compound, theory, remark, work of adhesion [J/m²]
Zn₂Ga₂Te₅ in bilayer form, ML-r²SCAN+rVV10, this method failed a lab check, 0.281